Approximate values from a learned model (not simulated directly).

compound & symmetry & method & intrinsic resistivity at 300 K [μΩ·cm] \\
\hline
orthorhombic NiZr6C4 & Cmcm & ML-r2SCAN & 40.8 \\